Neural-network predictions for real and hypothetical materials (not first-principles results)

Tl2SbSe2S7 [Pmma] by ML-r2SCAN+rVV10 → hole mass 1.36 m_e